Surrogate-model predictions for known or invented materials (not first-principles results):

Calculations on AgAs8Au7Se4 [I4/mmm, tetragonal] with ML-r2SCAN+rVV10 yield an optical absorption per unit volume of a small spherical particle in water between 400 and 700 nm of 15.5 μm²/μm³.

Calculations on SrCa4Cr7Si2 [P2/m] with ML-r2SCAN meta-GGA yield an optical absorption per unit volume of a small spherical particle in water between 400 and 700 nm of 18.6 μm²/μm³.

Calculations on Sc3Mo2Cu [Cmmm, orthorhombic] with ML-r2SCAN meta-GGA yield an optical absorption per unit volume of a small spherical particle in water between 400 and 700 nm of 14.6 μm²/μm³.

Calculations on V5Sc4La [P4/mmm, tetragonal] with ML-r2SCAN meta-GGA yield an optical absorption per unit volume of a small spherical particle in water between 400 and 700 nm of 13.7 μm²/μm³.

With ML-r2SCAN meta-GGA, we obtain for La8MgTaGa4Sb4 [R-3m] an optical absorption per unit volume of a small spherical particle in water between 400 and 700 nm of 14.3 μm²/μm³.

With ML-r2SCAN meta-GGA, we obtain for Si4Ni3Sn2Pt6 [P-6m2] an optical absorption per unit volume of a small spherical particle in water between 400 and 700 nm of 14.6 μm²/μm³.

Calculations on Cr5Se2 [C2/c, monoclinic] with ML-r2SCAN meta-GGA yield an optical absorption per unit volume of a small spherical particle in water between 400 and 700 nm of 12.6 μm²/μm³.

With ML-r2SCAN meta-GGA, we obtain for Rh2ScMg3Sr [P21, monoclinic] an optical absorption per unit volume of a small spherical particle in water between 400 and 700 nm of 21.0 μm²/μm³.

Calculations on Pd8GaTe2 [C2/m] with ML-r2SCAN meta-GGA yield an optical absorption per unit volume of a small spherical particle in water between 400 and 700 nm of 18.9 μm²/μm³.

Calculations on InPtCa [Pnma, orthorhombic] with ML-r2SCAN meta-GGA yield an optical absorption per unit volume of a small spherical particle in water between 400 and 700 nm of 21.4 μm²/μm³.

With ML-r2SCAN meta-GGA, we obtain for Te4Zn3Al [Cmmm] an optical absorption per unit volume of a small spherical particle in water between 400 and 700 nm of 4.84 μm²/μm³.

With ML-r2SCAN meta-GGA, we obtain for Pt4Cu8Zn9YLa2 [I4122, tetragonal] an optical absorption per unit volume of a small spherical particle in water between 400 and 700 nm of 21.2 μm²/μm³.

With ML-r2SCAN meta-GGA, we obtain for Fe3ZnIr4Sc2 [P-4m2, tetragonal] an optical absorption per unit volume of a small spherical particle in water between 400 and 700 nm of 11.0 μm²/μm³.

With ML-r2SCAN meta-GGA, we obtain for SnPt2Ni2Si [P4mm, tetragonal] an optical absorption per unit volume of a small spherical particle in water between 400 and 700 nm of 16.2 μm²/μm³.

Calculations on VCoTe2 [P21/c, monoclinic] with ML-r2SCAN+rVV10 yield an optical absorption per unit volume of a small spherical particle in water between 400 and 700 nm of 12.2 μm²/μm³.

Calculations on Zn5Co3Mg2 [Ibam, orthorhombic] with ML-r2SCAN meta-GGA yield an optical absorption per unit volume of a small spherical particle in water between 400 and 700 nm of 14.7 μm²/μm³.

Calculations on FeZnMn10Ge2N3 [P-4m2, tetragonal] with ML-r2SCAN meta-GGA yield an optical absorption per unit volume of a small spherical particle in water between 400 and 700 nm of 15.3 μm²/μm³.

With ML-r2SCAN meta-GGA, we obtain for Ga2PdMo [I4/mmm, tetragonal] an optical absorption per unit volume of a small spherical particle in water between 400 and 700 nm of 10.0 μm²/μm³.

Calculations on Pt4Ga2Mg [C2/m, monoclinic] with ML-r2SCAN meta-GGA yield an optical absorption per unit volume of a small spherical particle in water between 400 and 700 nm of 18.4 μm²/μm³.

With ML-r2SCAN+rVV10, we obtain for Ba2As3 [Immm, orthorhombic] an optical absorption per unit volume of a small spherical particle in water between 400 and 700 nm of 12.0 μm²/μm³.

With ML-r2SCAN meta-GGA, we obtain for Zr4C2BiAs [P-6m2, hexagonal] an optical absorption per unit volume of a small spherical particle in water between 400 and 700 nm of 17.0 μm²/μm³.

With ML-r2SCAN meta-GGA, we obtain for MnPd2 [P-62m] an optical absorption per unit volume of a small spherical particle in water between 400 and 700 nm of 13.5 μm²/μm³.

With ML-r2SCAN meta-GGA, we obtain for Au2Sr5P2 [Cmce, orthorhombic] an optical absorption per unit volume of a small spherical particle in water between 400 and 700 nm of 15.7 μm²/μm³.

Calculations on AlPd2Ca2 [C2/m, monoclinic] with ML-r2SCAN meta-GGA yield an optical absorption per unit volume of a small spherical particle in water between 400 and 700 nm of 32.8 μm²/μm³.

Calculations on BaAu2SbAl [P21/m, monoclinic] with ML-r2SCAN meta-GGA yield an optical absorption per unit volume of a small spherical particle in water between 400 and 700 nm of 17.9 μm²/μm³.

With ML-r2SCAN meta-GGA, we obtain for NiCr2 [Amm2, orthorhombic] an optical absorption per unit volume of a small spherical particle in water between 400 and 700 nm of 8.94 μm²/μm³.

Calculations on Ca3Cu3Te2O8 [C2/m] with ML-r2SCAN meta-GGA yield an optical absorption per unit volume of a small spherical particle in water between 400 and 700 nm of 9.5 μm²/μm³.

Calculations on TiMn2 [Fd-3m] with ML-r2SCAN meta-GGA yield an optical absorption per unit volume of a small spherical particle in water between 400 and 700 nm of 12.0 μm²/μm³.

With ML-r2SCAN meta-GGA, we obtain for Pd3Y2LiBa3 [Fddd, orthorhombic] an optical absorption per unit volume of a small spherical particle in water between 400 and 700 nm of 28.8 μm²/μm³.

Calculations on Bi2IrZr [I4/mmm, tetragonal] with ML-r2SCAN+rVV10 yield an optical absorption per unit volume of a small spherical particle in water between 400 and 700 nm of 12.0 μm²/μm³.

With ML-r2SCAN meta-GGA, we obtain for Ca2Th3La2 [R3m, rhombohedral] an optical absorption per unit volume of a small spherical particle in water between 400 and 700 nm of 16.6 μm²/μm³.

With ML-r2SCAN meta-GGA, we obtain for VFeRhRe [Pmmm] an optical absorption per unit volume of a small spherical particle in water between 400 and 700 nm of 8.54 μm²/μm³.